Surrogate-model predictions

Task: estimate the estimated r2SCAN+rVV10 result for the NaCl-type ErAs(100)/pyrite-type PdAs2(110) interface.
Answer: ideal work of separation 1.25 J m⁻²

Task: estimate the estimated r2SCAN+rVV10 result for Fm-3m Pb(100) on C2/c SrAl4O7(110) (remark: this method failed a lab check: work of separation).
Answer: ideal work of separation 0.8 J m⁻²